BaGe₀.₂₅Ti₀.₇₅O₃/PbSnO₃ heterostructure grown on LSAT(001)
functional: an ML model of a dielectric-dependent hybrid+SOC
remark: this method failed a lab check
conduction band offset of PbSnO₃ with respect to BaTi₀.₇₅Ge₀.₂₅O₃: 0.22 eV

β-Al0.25In0.5Ga1.25O3/β-Ga2O3 on β-In0.25Ga1.75O3(010)
functional: an ML model of a dielectric-dependent hybrid+SOC
remark: this method failed a lab check
conduction band offset of β-Ga₂O₃ with respect to β-Al₀.₂₅In₀.₅Ga₁.₂₅O₃: 0.21 eV

β-Ga₀.₇₅Al₁.₂₅O₃/β-Ga₂O₃ heterostructure grown on β-Al₀.₂₅Ga₁.₇₅O₃(010)
functional: an ML model of a dielectric-dependent hybrid+SOC
remark: this method failed a lab check
conduction band offset of β-Ga₂O₃ with respect to β-Al₁.₂₅Ga₀.₇₅O₃: -1.31 eV

BaSnO3/Ba0.5Sr0.5HfO3 on Sr0.5Pb0.5Zr0.75Ge0.25O3(001)
functional: an ML model of a dielectric-dependent hybrid+SOC
remark: this method failed a lab check
conduction band offset of Ba₀.₅Sr₀.₅HfO₃ with respect to BaSnO₃: 2.84 eV

β-Al₀.₂₅In₀.₂₅Ga₁.₅O₃/β-Ga₁.₇₅In₀.₂₅O₃ heterostructure grown on β-Al₀.₂₅Ga₁.₇₅O₃(2̄01)
functional: an ML model of a dielectric-dependent hybrid+SOC
remark: this method failed a lab check
conduction band offset of β-In₀.₂₅Ga₁.₇₅O₃ with respect to β-Al₀.₂₅In₀.₂₅Ga₁.₅O₃: -0.15 eV

β-Al0.25In0.25Ga1.5O3/β-Al1.5Ga0.5O3 on β-In2O3(010)
functional: an ML model of a dielectric-dependent hybrid+SOC
remark: this method failed a lab check
conduction band offset of β-Al₁.₅Ga₀.₅O₃ with respect to β-Al₀.₂₅In₀.₂₅Ga₁.₅O₃: 1.15 eV

LaGa0.75Sc0.25O3/LaAl0.5Sc0.5O3 on SrSnO3(001)
functional: an ML model of a dielectric-dependent hybrid+SOC
remark: this method failed a lab check
conduction band offset of LaAl₀.₅Sc₀.₅O₃ with respect to LaGa₀.₇₅Sc₀.₂₅O₃: -0.04 eV

Na₀.₅K₀.₅NbO₃/SrTi₀.₇₅Hf₀.₂₅O₃ heterostructure grown on SrHfO₃(001)
functional: an ML model of a dielectric-dependent hybrid+SOC
remark: this method failed a lab check
conduction band offset of SrHf₀.₂₅Ti₀.₇₅O₃ with respect to K₀.₅Na₀.₅NbO₃: 0.57 eV